Properties predicted by machine learning:

| Crystal | Symmetry | Case | Functional | Remark | Result |
|---|---|---|---|---|---|
| Ca$_{3}$W/amorphous ZrO$_{2}$ | - | - | ML-r2SCAN | a learned potential made the glass; this method failed a lab check | effective metal work function 3.54 eV |
| HfS$_{8}$Sm$_{2}$Tm$_{2}$ | No. 69 | - | ML-r2SCAN | - | ion-clamped dielectric constant (r²SCAN) 6.27 |
| orthorhombic Ag$_{2}$SO$_{4}$ (001)/zinc-blende AlSb (100) interface | - | - | ML-r2SCAN+rVV10 with HSE06 band edges | - | ΔE$_{v}$ (Ag$_{2}$SO$_{4}$ relative to AlSb) -2.17 eV |
| monoclinic HfTe$_{3}$ (10$\bar{1}$)/stannite Cu$_{2}$CdSnTe$_{4}$ (101) contact | - | - | ML-r2SCAN+rVV10 with HSE06 band edges | this method failed a lab check | electron injection barrier 0.28 eV |
| Ca$_{8}$In$_{4}$P$_{10}$Zn | No. 14 | - | ML-r2SCAN | - | conduction-band effective mass 0.53 m_e |
| (001)-oriented Ca$_{3}$OSi surface | No. 62 | from the bulk band edges | ML-HSE06 | - | VBM depth below vacuum 1.78 eV |
| (10$\bar{1}$)-oriented NS$_{4}$Sc$_{5}$ surface | No. 12 | - | ML-r2SCAN | - | E$_{vac}$ − E$_{F}$ 2.60 eV |
| (10$\bar{1}$)-oriented As$_{2}$LiPtSr surface | No. 14 | - | ML-r2SCAN+rVV10 | - | E$_{vac}$ − E$_{F}$ 3.61 eV |
| C5H4SrN2O5 | P21/c | - | ML-r2SCAN+rVV10 | - | modulus of rigidity 17.2 GPa |
| Hf8Te7Se32S | C2/m | Se migration by the vacancy mechanism, charge: 1, path: the easiest | ML-r2SCAN on a learned potential's paths | - | migration barrier E$_{m}$ 1.05 eV |
| tetragonal V$_{3}$B$_{2}$ (100)/Cu$_{2}$MgGeSe$_{4}$ (110) [Pmn2$_{1}$] contact | - | - | ML-r2SCAN+rVV10 with HSE06 band edges | this method failed a lab check | electron injection barrier 0.45 eV |
| Be$_{3}$Mg$_{5}$P$_{16}$Si$_{6}$Zn$_{4}$ | No. 67 | - | ML-r2SCAN | - | modulus of rigidity 47.1 GPa |